Surrogate-model predictions for possibly hypothetical materials (not simulated directly).

crystal; space group; functional; elastic constant (C11) [GPa]
PtAu3; Pmmn; ML-r2SCAN meta-GGA; 233
ScCo3; Pm-3m; ML-r2SCAN meta-GGA; 155
SrPd2GaAl; R-3; ML-r2SCAN meta-GGA; 104
C12H8MnN8; P21; ML-r²SCAN+rVV10; 22
TiTaV2O5N; P1; ML-r2SCAN meta-GGA; 330
Ni2HfO4; Fd-3m; ML-r²SCAN+U; 237
InLu3Sb4; P-43m; ML-r²SCAN+rVV10 and r²SCAN; 93
CoMnCuGe2; I-4m2; ML-r2SCAN meta-GGA; 197
ordered IrIn0.5Ga0.5; P4/mmm; ML-r2SCAN meta-GGA; 343
BaGaAl2; P21/m; ML-r2SCAN meta-GGA; 90
Sr2CuO2Cl; R-3m; ML-r2SCAN meta-GGA; 92
Ti8Hf4O3Li; P-3m1; ML-r2SCAN meta-GGA; 247
NaSn3Au4; Cmmm; ML-r²SCAN+rVV10; 102
Ta3Mo12Co; R3m; ML-r2SCAN meta-GGA; 411
Cu3Ag2As3Pd10; P-1; ML-r2SCAN meta-GGA; 203
Pt2AgZn; P4/mmm; ML-r2SCAN meta-GGA; 279
YZn2In3N4; Pm; ML-r2SCAN meta-GGA; 188
Sr2Pt2Sn; C2/c; ML-r2SCAN meta-GGA; 114
Ga2Pd; I4/mcm; ML-r2SCAN meta-GGA; 139
YMn6Cu2Sn10Pt3; Cmm2; ML-r2SCAN meta-GGA; 149
Ca2TiBi3Al4; P-4m2; ML-r2SCAN meta-GGA; 79
YHfB4; P6/mmm; ML-r2SCAN meta-GGA; 512
CeGa; Cmcm; ML-r2SCAN meta-GGA; 89
NiIr3Sb8; P-1; ML-r2SCAN meta-GGA; 211